Within ML-DFT (r2SCAN), Nb2Cu3Pt (R-3m) is found to have a volume of 14.0 Å³/atom.